Machine-learning estimates, not calculations

ML-HSE06 hybrid DFT run on β-Ga2O3, As replacing O next to interstitial Cu (remark: shallow levels aren't counted) finished: (3+/2+) level's depth below the conduction band minimum = 2.61 eV
ML-HSE06 hybrid DFT run on α-Al2O3 (space group R-3c), Cu on Al's site next to Sn on Al's site (remark: shallow levels aren't counted) finished: (0/-) level's depth below the conduction band minimum = 4.7 eV
surrogate HSE06 hybrid DFT run on periclase (MgO), Ca replacing Mg next to S replacing O (remark: shallow levels aren't counted) finished: (3+/2+) level's depth below the conduction band minimum = 6.35 eV
ML-predicted HSE06 hybrid DFT run on argutite (GeO2), Ga replacing Ge next to P replacing Ge (remark: shallow levels aren't counted) finished: (+/0) level's depth below the conduction band minimum = 3.7 eV
ML-HSE06 hybrid DFT run on wurtzite GaN, K replacing Ga next to Se replacing N (remark: shallow levels aren't counted) finished: (0/-) level's depth below the conduction band minimum = 2.12 eV
estimated HSE06 hybrid DFT run on monoclinic ZrO2, In replacing Zr next to Ti replacing Zr (remark: shallow levels aren't counted) finished: (0/-) level's depth below the conduction band minimum = 4.54 eV
ML-predicted HSE06 hybrid DFT run on Si-I, substitutional Pt impurity next to a Si self-interstitial (remark: shallow levels aren't counted) finished: (+/0) level's depth below the conduction band minimum = 0.72 eV
ML-estimated HSE06 hybrid DFT run on rutile SnO2 (space group P4_2/mnm, #136), Sc replacing Sn next to interstitial Cu (remark: shallow levels aren't counted) finished: (+/0) level's depth below the conduction band minimum = 0.7 eV
ML-HSE06 hybrid DFT run on α-quartz SiO2, C replacing O next to Nb replacing Si (remark: shallow levels aren't counted) finished: (3+/2+) level's depth below the conduction band minimum = 6.63 eV
surrogate HSE06 hybrid DFT run on h-BN, Be replacing B next to I replacing N (remark: shallow levels aren't counted) finished: (+/-) level's depth below the conduction band minimum = 0.96 eV
ML-HSE06 hybrid DFT run on zinc blende GaP, Fe replacing Ga next to Zn replacing Ga (remark: shallow levels aren't counted) finished: (-/2-) level's depth below the conduction band minimum = 0.99 eV
surrogate HSE06 hybrid DFT run on zinc-blende ZnS (space group F-43m), interstitial K next to interstitial Na (remark: shallow levels aren't counted) finished: (2+/0) level's depth below the conduction band minimum = 0.66 eV